Output of a DFT surrogate:

At the ML-r2SCAN+rVV10 level, Tl₂HfI₂Cl₄ (#12) (remark: without LO-TO splitting) shows a highest zone-center phonon of 303 cm⁻¹. According to ML-r2SCAN, ScInSe₂ (#166) (remark: without LO-TO splitting) has a highest zone-center phonon of 265 cm⁻¹.